Estimates, from a fitted model

Columns: ML-estimated formation enthalpy [eV/atom]; ML-estimated highest phonon frequency [cm-1]; ML-estimated characteristic Debye temperature [K]
Ti0.4Dy0.6H1.5: -0.61 1300 420
LaGa0.13Ni4.87: -0.27 290 360
TlIBr2: -0.53 180 96
NbNi2: -0.23 250 400
La2Pd2.926Ru0.02: -0.86 170 180
Bi6CuS2O16: -1.41 1200 260
WAg2CuK2O6: -1.47 810 250
MoNa3N3 (Cc, no. 9): -0.47 930 380
SbSCl: -0.62 340 190
AlOF (R-3m, no. 166): -3.73 770 820
Si3HfO8: -3.31 1200 540
N4Se4O3: 0.19 1400 180
EuBr3: -2.03 180 150
HgRb4Br6: -1.64 160 110
Cl3Co: -0.87 380 230
Tl3NaTe2: -0.45 140 110